Formula; Symmetry; Theory; mdh* [m0]
CsUTeO6; Imma, No. 74; ML-r²SCAN; 27.6
Si2Se3; C2; ML-r2SCAN+rVV10; 2.38
AgBiNiTeO6; P-1, No. 2; ML-r²SCAN; 7.0
Rb3Sc2ThTe6; P-1, No. 2; ML-r2SCAN+rVV10; 5.8
Cu3HgP3O9N; P2_13, No. 198; ML-r2SCAN+U; 13.6
Ba3RuCr2O9; C2/m; ML-r²SCAN; 6.3
CsN5 (caesium pentazolate); Pnma, No. 62; ML-r²SCAN; 15.4
Rb15Li3TeSe2O6; P1; ML-r2SCAN+rVV10; 8.9